Estimated by a model fitted to DFT

estimated r2SCAN+rVV10 predicts that Sn (100) [I41/amd]/Na3As (0001) [P63/mmc] (remark: this method failed a lab check: work of separation) has an interface separation energy of 0.6 J m⁻².
estimated r2SCAN+rVV10 predicts that YCu5 (10-10) [P6/mmm]/Si (100) [Fd-3m] (remark: this method failed a lab check: work of separation) has an interface separation energy of 3.1 J m⁻².